{"formula": "Y(0001) bonded to LaB₆(111) (calcium hexaboride structure)", "xc": "ML-r²SCAN+rVV10", "remark": "this method failed a lab check", "ideal work of separation [J m-2]": 2.44}
{"formula": "CuAl2AsS2", "sg": "I-4m2", "case": "Al on Cu's site", "xc": "ML-HSE06 hybrid DFT", "remark": "further charges may be stable", "(0/+) defect level above the top of the valence band [eV]": 1.63}
{"formula": "NiGe(001)/InGaN₂(010) [wurtzite (10-10)]", "xc": "ML-r²SCAN+rVV10 with HSE06 band edges", "remark": "this method failed a lab check", "ΦBn [eV]": 0.02}
{"formula": "Ca₄LaBiP₂O₁₂(1 1 1̄) slab", "sg": "P1, No. 1", "xc": "ML-r2SCAN meta-GGA", "surface energy σ [J m-2]": 0.85}
{"formula": "MoC(101̄1)/SrMg₂As₂(0001), coincidence cell 3", "xc": "ML-r²SCAN+rVV10 with HSE06 band edges", "remark": "this method failed a lab check", "ΦBn [eV]": 0.45}
{"formula": "ZrAl₂CrCu₃SO₁₀", "sg": "P2₁/c, No. 14", "xc": "ML-r²SCAN+U", "effective mass of holes [m0]": 5.7}
{"formula": "Rb₂Tl₂S₃", "sg": "Pnma, No. 62", "case": "neutral vacant S site, S-rich", "xc": "ML-r²SCAN+rVV10", "energy of formation [eV]": 1.15}
{"formula": "Y₃Ni₁₄Ge₁₂", "sg": "Immm, No. 71", "xc": "ML-r2SCAN meta-GGA", "plasma frequency ωp [eV]": 2.56}
{"formula": "junction between SrSnO₃ and SrHfₓSn₁₋ₓO₃ (x = 0.5) on BaGeO₃(001)", "xc": "an ML model of a dielectric-dependent hybrid + spin-orbit coupling", "remark": "this method failed a lab check", "VBM of SrSnO₃ relative to SrHf₀.₅Sn₀.₅O₃ [eV]": 0.00}
{"formula": "Zr₄RhN₂", "sg": "Cmcm, No. 63", "xc": "ML-HSE06 hybrid DFT", "predicted band-gap energy [eV]": 0.00}
{"formula": "In₄As₃P", "sg": "P4̄3m, No. 215", "case": "Dy incorporated on the In sublattice, in the growth that favours it most", "xc": "ML-r²SCAN+rVV10 with HSE06 band edges", "remark": "further charges may be stable", "defect formation energy E^f for a mid-gap Fermi level [eV]": 1.87}
{"formula": "BaSrCoO₄", "sg": "P2₁/m, No. 11", "xc": "ML-r²SCAN+U", "predicted band-gap energy [eV]": 1.95}
{"formula": "TlPb₂InSe₄(2 2 1) slab", "sg": "Cmmm, No. 65", "xc": "ML-r2SCAN meta-GGA", "DFT-r2SCAN adsorption energy of atomic fluorine [eV]": 0.18}
{"formula": "LaSc0.75In0.25O3/NaTa0.25Sb0.75O3 on SrZr0.5Hf0.5O3(001)", "xc": "an ML model of a dielectric-dependent hybrid + spin-orbit coupling", "remark": "this method failed a lab check", "VBM of LaSc₀.₇₅In₀.₂₅O₃ relative to NaTa₀.₂₅Sb₀.₇₅O₃ [eV]": 0.25}
{"formula": "Ba₅Mg₂Al₂₀Zn₃O₄₀", "sg": "R3m, No. 160", "xc": "ML-r2SCAN meta-GGA", "heat of formation [eV/atom]": -3.17}
{"formula": "Dy2ScAlO6", "sg": "P21/c", "xc": "ML-DD-r²SCANH", "remark": "4f levels left out", "predicted band-gap energy [eV]": 7.84}